# Output of a DFT surrogate for known or invented materials

crystal  space group  method  modulus of elasticity in tension [GPa]
Cd₄Cu₆Ru₅Sc₂₀Zn₅  P6̄m2  ML-r²SCAN  96
Au₅Mg₄Sr  P4/mmm  ML-r²SCAN  75
BeH₅La  Imm2  ML-r²SCAN  114
C₁₂H₁₆O₆  P1̄  ML-r2SCAN+rVV10  16.7
BaNiSi  P4/nmm  ML-r²SCAN  34.4
Ca₂CuGe₄Pt₃  P4̄m2  ML-r²SCAN  78
Zr9Se2  I41/amd  ML-r²SCAN  127
Ti5BeCd3O12  P1  ML-r²SCAN  134
Al₄C₅N₄Sc₅  I4/mmm  ML-r²SCAN  307
La₃Pd₃Zn  Cmcm  ML-r²SCAN  39.3
Ti4CrGa15Fe3Co3  Pm  ML-PBEsol  195
Ge₃O₈Ta₂  I4₁/a  ML-r2SCAN+U  102
H₈LiNbO₈P₂  Pmmm  ML-r2SCAN+rVV10  33.4
B₂CaFe₃  P6̄2m  ML-r²SCAN  199
NiFeIr4Al2  Cm  ML-r²SCAN  291
CuF₅Rh  C2/c  ML-r²SCAN  55
WRu2Al  Fm-3m  ML-r²SCAN  316
PtBa2O4  C2/m  ML-r²SCAN  104
Cr3Mo4SO24  Cc  ML-r2SCAN+U+rVV10  45.9
Cu₃Ga₂La  Pbam  ML-r²SCAN  125
rubidium dimolybdate  P1̄  ML-r²SCAN  33.8
Al₂InOs₂  I4/mmm  ML-r²SCAN  231
Br₃ClN₄Ti₄  P4mm  ML-r²SCAN  59
CsSbTeZn  Pca2₁  ML-r²SCAN  29.8